Approximate values: calculated results with some random noise added.

Approximate r2SCAN with HSE06 band edges puts the n-type Schottky barrier for HfGe2 on β-Ga2O3(100) (remark: this method failed its lab check) at 0.02 eV.
In the approximate DFT-HSE06 description of Be in place of Ge or Si at the interface of Si0.75Ge0.25 on Si(001) (1.69×10¹⁴ per cm²) (remark: the alloy is an ordered stand-in), the interface segregation energy with respect to a bulk-like site in Si0.75Ge0.25 is 0.08 eV.
For reference, the approximate DFT-HSE06 interface segregation energy with respect to a bulk-like site in Si0.75Ge0.25 for Sb in place of Ge or Si at the interface of Si on Si0.75Ge0.25(001) (1.66×10¹⁴ per cm²) (remark: the alloy is an ordered stand-in) is 0.01 eV.
Within approximate DFT-r2SCAN, the E_m (3D, upper bound) for Mo migration by the interstitial mechanism in La2O3 (P-3m1, hexagonal, charge +6) comes to 2.71 eV.
For a system consisting of the silicon–oxygen complex (Si_N–O_i) in beta-silicon nitride (remark: Si_N–O_i can rearrange into a lower defect), the approximate DFT-HSE06 complex binding energy (neutral pair from neutral constituents, positive means attraction) is about 4.42 eV.
Within the approximate r2SCAN (VASP, relaxed, spin orbit: False) approximation, the electron SBH shift for sample 21 of the junction between amorphous Ti0.50Si0.50 and the underlying Si with one In atom in an interstice of the film (site 2, coordination shell of 2 Ti and 6 Si) takes the value about 0.05 eV.
Next is Ta migration by the vacancy mechanism in Ir (Fm-3m, fcc, on Ir's site, paired with a vacancy of Ir), where approximate DFT-r2SCAN puts the 3D migration barrier at 2.69 eV.
We report the approximate DFT-r2SCAN highest transition state energy for dopant hopping for vanadium migration by the vacancy mechanism in Ni (Fm-3m, fcc, on Ni's site, paired with a vacancy of Ni) as 1.3 eV.
When a chlorine atom occupying a carbon lattice site complexed with a vanadium atom occupying a silicon lattice site in 4H-silicon carbide is treated with approximate DFT-r2SCAN, the complex binding energy (Cl_C⁺ + vanadium_Si⁻ → (Cl_C-vanadium_Si)⁰, positive means attraction) is about 1.32 eV.
If you need the relative energy of the most stable configuration found at 4.47 Å separation (q = -2, closest pair set to zero) for Be on Ga's site next to Zn on Ga's site in β-Ga2O3 (C2/m), approximate DFT-r2SCAN gives -0.18 eV.
